Estimates from a network trained on simulations for materials that may not exist

With ML-r2SCAN, we obtain for Ca1 Ge4 Mg3 O12 (#5) an A^U of 0.56.